Estimates from a network trained on simulations for real and hypothetical materials (not simulated directly).

We ran ML-r²SCAN+rVV10 on rutile-type SnO₂ (110) with an AgMg (110) overlayer (remark: this method failed a lab check) and found that its work of separation W_sep is 1.92 J m⁻².
We ran ML-r²SCAN+rVV10 on Pt(111) on TiO2(101) (rutile structure) (remark: this method failed a lab check) and found that its work of separation W_sep is 1.13 J m⁻².
We ran ML-r²SCAN+rVV10 on lithium niobate-type LiTaO₃ (11−20) with a Mg (0001) overlayer (remark: this method failed a lab check) and found that its work of separation W_sep is 1.04 J m⁻².
We ran ML-r²SCAN+rVV10 on zircon-type YVO₄ (100) with a Pd (111) overlayer (remark: this method failed a lab check) and found that its work of separation W_sep is 0.87 J m⁻².
When NiAl(110) on HfN(110) (rock salt structure) is calculated with ML-r²SCAN+rVV10 (remark: this method failed a lab check), the work of separation W_sep is 3.10 J m⁻².
When CoAl(110) on C-ended Ti3AlC(001) (antiperovskite structure) is calculated with ML-r²SCAN+rVV10 (remark: this method failed a lab check), the work of separation W_sep is 3.53 J m⁻².
When fluorite-type CaF₂ (110) with an Ir (111) overlayer is calculated with ML-r²SCAN+rVV10 (remark: this method failed a lab check), the work of separation W_sep is 0.56 J m⁻².
When anti-rutile-type Ti₂N (111) with a Re (0001) overlayer is calculated with ML-r²SCAN+rVV10 (remark: this method failed a lab check), the work of separation W_sep is 3.87 J m⁻².
When AgMg(110) on B-ended Mo2B(001) (CuAl2 structure) is calculated with ML-r²SCAN+rVV10 (remark: this method failed a lab check), the work of separation W_sep is 2.54 J m⁻².
When fluorite-type NiSi₂ (111) with a Pd (111) overlayer is calculated with ML-r²SCAN+rVV10 (remark: this method failed a lab check), the work of separation W_sep is 3.97 J m⁻².
We ran ML-r²SCAN+rVV10 on Cr(110) on OsO2(110) (rutile structure) (remark: this method failed a lab check) and found that its work of separation W_sep is 3.90 J m⁻².
When Sr-terminated orthorhombic perovskite-type SrZrO₃ (101) with an Al (111) overlayer is calculated with ML-r²SCAN+rVV10 (remark: this method failed a lab check), the work of separation W_sep is 1.08 J m⁻².
When MnP-type PtSi (111) with a Mg (0001) overlayer is calculated with ML-r²SCAN+rVV10 (remark: this method failed a lab check), the work of separation W_sep is 2.14 J m⁻².
When B-terminated aluminium diboride-type YB₂ (0001) with an Os (0001) overlayer is calculated with ML-r²SCAN+rVV10 (remark: this method failed a lab check), the work of separation W_sep is 5.70 J m⁻².
We ran ML-r²SCAN+rVV10 on Al(111) on MoB(110) (α-MoB structure) (remark: this method failed a lab check) and found that its work of separation W_sep is 3.00 J m⁻².
When Y(0001) on Sr-ended SrZrO3(101) (orthorhombic perovskite structure) is calculated with ML-r²SCAN+rVV10 (remark: this method failed a lab check), the work of separation W_sep is 1.41 J m⁻².